Values estimated by a neural network for real and hypothetical materials (not calculations)

Si₃AlSn in P2₁/m, no. 11 / ML-r2SCAN / ΔEf: 0.07 eV/atom
interface of GaAs with In₀.₁₂₅Al₀.₆₈₇₅Ga₀.₁₈₇₅As₀.₃₁₂₅P₀.₆₈₇₅, (001) orientation, at the in-plane lattice constant of Al₀.₈₇₅Ga₀.₁₂₅As / ML-HSE06 with spin–orbit coupling (remark: this method failed a lab check) / conduction-band offset (In₀.₁₂₅Al₀.₆₈₇₅Ga₀.₁₈₇₅As₀.₃₁₂₅P₀.₆₈₇₅ minus GaAs): 0.02 eV
SrInGaAg₂ in P3, no. 143, (101̄2) slab / ML-r2SCAN / vacuum work function: 3.60 eV
DyAgSe₂ in P2₁2₁2₁, no. 19, Se vacancy defect / ML-r2SCAN+rVV10 with HSE06 band edges (remark: further charges may be stable; 4f levels left out) / acceptor ionization energy (0/-1): 1.87 eV
1L GaS contacted by Pb (110) / ML-r2SCAN+rVV10 with HSE06 band edges (remark: this method failed a lab check) / n-type barrier height: 0.42 eV
Mg3CdSe4 in I-42m, N on Se's site / ML-HSE06 (remark: further charges may be stable) / acceptor ionization energy (0/-1): 0.67 eV
MgTe2 in P-3m1, (0001) surface / ML-r2SCAN+rVV10 / vacuum work function: 5.55 eV
Ta35SnN18 in Cm / ML-r2SCAN / shear modulus: 147 GPa